Surrogate-model predictions

compound	theory	remark	W_sep [J/m²]
Pd(110) grown on Bi2S3(100)	estimated r²SCAN+rVV10	this method failed a lab check: work of separation	2
GaAs(110) grown on AgInS2(110)	estimated r²SCAN+rVV10	-	1.4
Pm-3m ScRh3(110) on I-42d ZnSiAs2(100)	estimated r²SCAN+rVV10	this method failed a lab check: work of separation	2.9
cubic HfO2(110) grown on hexagonal GaN(11-20)	estimated r²SCAN+rVV10	-	1.5
P4/mmm FePt(001) on F-43m BeTe(111)A	estimated r²SCAN+rVV10	this method failed a lab check: work of separation	2.2
I4/mcm Nb5Ge3(211) on Pnma MoGe2(101)	estimated r²SCAN+rVV10	-	3.1
Nb2Se3(10-1) grown on AgInO2(01-12)	estimated r²SCAN+rVV10	this method failed a lab check: work of separation	0.8
Mg(0001) grown on GaAs(110)	estimated r²SCAN+rVV10	this method failed a lab check: work of separation	1.1